| compound | method | remark | ΔE$_c$ (second layer relative to the first layer) [eV] |
|---|---|---|---|
| Cd$_{0.9375}$Hg$_{0.0625}$Te/Mg$_{0.875}$Cd$_{0.125}$Te interface grown on CdTe(001) | ML-HSE06 with spin–orbit coupling | this method failed a lab check | 0.94 |